Estimates, from a fitted model

# ML-estimated enthalpy of formation [eV/atom]; ML-estimated Debye temperature [kelvin]; ML-estimated volume per atom [Å³]; ML-estimated bulk modulus [gigapascals]
Ge2HoSi2 -0.38 342 19.27 85
MgSi2 -0.03 462 20.1 63
Fe1 O13 Te6 -1.2 278 14.29 53
Br5 Ce2 I1 Sc1 -1.9 148 32.2 19.4
Ce1 Cl6 Cs2 Rb1 -2.5 155 37.9 16.9
EuNi2 -0.29 239 16.00 99
AlBr2.85Cl0.15 -1.4 117 33.6 8.2
N2 Na4 Sr1 -0.16 347 19.76 41.5
Al2 Cu1 Y1 -0.49 427 18.12 89
Hg3 Sr1 -0.42 141 25.8 38.2
Al2 O5 Zr1 (space group Pnnm, orthorhombic) -3.6 714 10.87 171
C1 Cs1 Fe6 I12 -0.40 114 34.0 14.6
HfAg2 -0.10 249 18.25 122
V2Rh -0.27 402 13.67 220
Sc2Ge2O7 -2.9 564 12.13 159
H2 Na2 O5 S1 -1.7 386 11.37 31.8
Br2 F1 Tb1 -2.9 182 24.4 29.9
K2NaGdI6 -1.6 123 42.5 13.6
Hf1 Ni4 -0.44 351 12.45 193
Ge2 Ni10 Tm1 -0.36 391 12.21 183
Co1 Ga4 S7 -0.9 315 20.7 49.6
Cl1 F1 -0.50 167 20.0 7.7
La0.9Pr0.1B6.09 -0.54 725 10.28 172
Eu3 I10 K1 -1.5 109 41.6 15.6
NbMo2 -0.04 367 16.59 248
Pd1 Pr4 S11 Sn2 -1.6 275 22.0 72
Ga1 H4 N1 O8 Se2 -1.0 319 11.23 31.4
Bi2 O1 Te2 -0.51 154 27.7 45.8
Ca1 Pd3 (space group Pm-3m, cubic) -0.54 265 16.92 122
S8 Sn1 V4 -1.0 350 18.09 77
O20 Sr3 W4 -2.1 248 15.49 42.7
Ag8 Ga2 Ni3 O10 -0.9 252 12.64 118